Surrogate-model predictions

According to estimated r²SCAN+rVV10, iridium trifluoride (10-11) (R-3c) covered by Ti5Si4(001) (P41212) (remark: this method failed a lab check: work of separation) has a work of separation of 4.5 J/m².
According to estimated r²SCAN+rVV10, Pnma Ir2Si(001) on Pnma ZrPtGe(001) has a work of separation of 3.8 J/m².